Estimates only: a machine-learned model predicted what each named method would give, and no value below is a calculation or measurement. Some random noise has been added.

For the interface segregation energy (lowest-energy interface site minus semiconductor bulk site) for an extra Li atom between lattice sites sitting between the Gd3Si5 film and the Si(110) surface (remark: an idealized interface), the ML-predicted r2SCAN value is -1.1 eV.
For the interface segregation energy for a single F interstitial placed at the alpha-FeSi2-on-Si(001) interface (remark: an idealized interface), the ML-predicted r2SCAN value is -2.70 eV.
ML-predicted r2SCAN predicts the interfacial dopant segregation energy for interstitial S in the interfacial region of amorphous Al2Hf2O7/Si(001) (remark: an idealized interface; a learned potential made the glass) to be -2.1 eV.
Question: For one As atom in place of a host Si atom placed at the HfGe-on-Si(110) interface (remark: an idealized interface), what is the interfacial segregation energy in ML-predicted r2SCAN? Answer: about -1.2 eV.
The segregation energy obtained with ML-predicted r2SCAN for Sb occupying one Si site at the interface of Si(111) with an overlayer of TiAl2 (remark: an idealized interface) is about -0.5 eV.
According to ML-predicted r2SCAN, the segregation energy (dopant energy at the best interface site minus that inside the semiconductor) for a substitutional Si atom placed at the NiGe-on-Ge(001) interface (remark: an idealized interface) equals -0.4 eV.
For one Se atom in place of a host Si atom placed at the Pd (fcc)-on-Si(110) interface (remark: an idealized interface), the ML-predicted r2SCAN solute segregation energy (energy with the dopant at its preferred interface site less that with it in the semiconductor) is about -2.1 eV.
